Estimates from a network trained on simulations for real and hypothetical materials.

We ran ML-HSE06 + SOC on an InxGa1−xAs (x = 0.125)/Zn0.75Mg0.25S0.5625Se0.4375 heterostructure, strained to GaAs (001) (remark: this method failed a lab check) and found that its hole barrier from In0.125Ga0.875As into Zn0.75Mg0.25S0.5625Se0.4375 is 1.44 eV. We ran ML-HSE06 + SOC on an InxGa1−xP (x = 0.375)/InP heterostructure, strained to In0.5625Al0.4375P (001) (remark: this method failed a lab check) and found that its hole barrier from In0.375Ga0.625P into InP is -0.07 eV.